Rough figures, taken from calculations and perturbed at random

1. AlN, B on the Al site neighboring a vacancy on the N sublattice: approximate HSE06 (remark: B_Al–v_N can rearrange into a lower defect) Eb (energy cost of separating the pair) for B_Al^× + V_N^• -> (B_Al–V_N)^• 0.87 eV
2. monoclinic HfO2 (P21/c), C on O's site next to W on Hf's site: approximate HSE06 (remark: C_O–W_Hf(+5) has rearranged away from the named sites; C_O–W_Hf can rearrange into a lower defect) Eb (energy cost of separating the pair) for C_O^••• + W_Hf^•• -> (C_O–W_Hf)^••••• -0.32 eV
3. 4H-SiC, B on the Si site neighboring Cl on the C site: approximate HSE06 (0/+) defect level above the top of the valence band 2.45 eV
4. GaN (P63mc), Hf migration by the interstitial mechanism, wurtzite, charge +2: approximate r2SCAN (remark: In r2SCAN a form with the displaced host atom further from the guest, or the host further rearranged, lies up to 0.1 eV below the lowest compact form) Em in the (0 0 1) plane 1.94 eV
5. hexagonal La2O3, oxygen divacancy: approximate HSE06 (3-/2-) defect level above the top of the valence band 5.47 eV
6. diamond (C), Si at a substitutional site neighboring Sn at a substitutional site: approximate HSE06 (remark: Si_C–Sn_C(-2) may not be converged) (2-/0) defect level above the top of the valence band 5.02 eV
7. monoclinic Ga2O3, Be on the Ga site neighboring Sn on the Ga site: approximate HSE06 Eb (energy cost of separating the pair) for neutral pair from neutral constituents 3.46 eV